Properties predicted by machine learning for real and hypothetical materials

[ML-DFT (r2SCAN)] rubidium gallium hydride RbGaH2 (Pnma, No. 62), calculated at 300 K: isotopically pure lattice thermal conductivity = 1.60 W/mK